Compound, Symmetry, System, Functional, Remark, Result
Tc₃Cr/a-HfSiO₄ interface, -, -, ML-r2SCAN, a learned potential made the glass, unrelaxed work of adhesion 1.6 J/m²
PbSe(100)/Ba₃As₂O₈(0001) heterojunction, -, -, ML-r2SCAN+rVV10 with HSE06 band edges, -, valence band offset of the film with respect to the substrate 2.8 eV
"ZnCdSe (Zn content 12.5%)/AlAsP (P content 75%) heterostructure, (110) orientation, at the in-plane lattice constant of GaAs₀.₆₈₇₅Sb₀.₃₁₂₅", -, -, ML-HSE06 with spin–orbit coupling, this method failed a lab check, valence band offset of the first layer with respect to the second layer -0.1 eV
BaAgCuGeTe4, P31, -, ML-r2SCAN+rVV10, -, r2SCAN-BTE orientationally averaged lattice thermal conductivity at 300 K in the isotopically pure limit 0.7 W/mK
ordered Cd₀.₅Zn₀.₅Sb₂, "C2/c, monoclinic", -, ML-HSE06, -, predicted band gap 0.6 eV
NaNb₆O₁₅F, "Amm2, orthorhombic", (001) surface plane, ML-r2SCAN, -, ionization potential 7.1 eV
MgB₂/GaN(0001̄) stack, -, -, ML-r2SCAN with HSE06 band edges, this method failed a lab check, n-type Schottky barrier height 0.1 eV
"SiO₂–P₂O₅–Al₂O₃ glass (75 mol% SiO₂, 19.4 mol% P₂O₅, 5.6 mol% Al₂O₃)", -, -, ML-r2SCAN, a learned potential made the glass, static k value 4.1
IrAsS, "P2₁3, cubic", "(100) surface plane, from the bulk band edges", ML-HSE06, -, ionization potential 6.2 eV
TaNb₂Ru, "P4/mmm, tetragonal", -, ML-r2SCAN, -, bare plasma frequency ωpl 5.7 eV
amorphous Zn41Sr30In29 oxide, -, -, ML-r2SCAN+rVV10, a learned potential made the glass, Young's modulus 75 GPa
Cr₃Ta/a-HfSiO₄ interface, -, -, ML-r2SCAN, a learned potential made the glass; this method failed a lab check, metal gate effective work function 4.2 eV
AgBiTi₂O₆, "R3, rhombohedral", -, ML-r2SCAN, -, heat of formation -2.3 eV atom⁻¹
RbAgSnBi₂, "P3̄m1, trigonal", -, ML-r2SCAN+rVV10, -, predicted band gap 0.0 eV
KNaAg2Mg2Si2S8, P-4, -, ML-r2SCAN+rVV10, -, predicted band gap 2.7 eV
Ti₄MoC₄N, "R3̄m, rhombohedral", -, ML-r2SCAN+rVV10, -, predicted band gap 0.0 eV
Zn₃(BO₃)(AsO₄), "Pna2₁, orthorhombic", -, ML-r2SCAN, -, ion-clamped dielectric constant (r²SCAN) 3.3
Pt₃Sb₄Se₂, "P31m, trigonal", -, ML-r2SCAN+rVV10, -, bare plasma frequency ωpl 3.9 eV
Sr₂Ag₃Zn₄Tl, "P3̄m1, trigonal", -, ML-r2SCAN, -, bare plasma frequency ωpl 4.9 eV
Co9H5, I4/mmm, -, ML-r2SCAN, -, heat of formation 0.1 eV atom⁻¹
Ta₅Pt₄, "P3̄1m, trigonal", -, ML-r2SCAN+rVV10, -, compression modulus 260 GPa
TaCrRe₂, "Fm3̄m, cubic", (100) surface plane, ML-r2SCAN, -, work function Φ 3.9 eV
LaTh3Al, P21/m, -, ML-r2SCAN, -, shear modulus of elasticity 26 GPa
NbMg, "Pm3̄m, cubic", -, ML-r2SCAN, -, compression modulus 93 GPa
CsK2H3, P-3m1, -, ML-r2SCAN+rVV10, -, effective mass (holes) 1.2 m₀
Nb in the Pt matrix (T = 600 K), -, -, ML-r2SCAN, -, grain-boundary segregation free energy ΔG_seg -0.1 eV
Ti10V5Si6Sb6, C2221, -, ML-r2SCAN, -, compression modulus 132 GPa
Cu₂As/Cd₂SeTe(001) stack, -, -, ML-r2SCAN, -, interfacial energy per unit area (γ_int) 0.4 J/m²
PdCd₂Ga, "F4̄3m, cubic", (100) surface plane, ML-r2SCAN, -, γ_surf 0.7 J/m²
ordered MgGe₀.₅Si₀.₅P₂, "I4̄, tetragonal", -, ML-r2SCAN, without LO-TO splitting, top zone-centre optical mode 453 cm⁻¹
LiGe₂N₃, "Cmc2₁, orthorhombic", -, ML-HSE06, -, predicted band gap 4.4 eV
Al₀.₇Sc₀.₃O₀.₆₃N₀.₅₈ glass, -, -, ML-r2SCAN with HSE06's shift, a learned potential made the glass; this method failed a lab check, predicted Tauc band gap 4.1 eV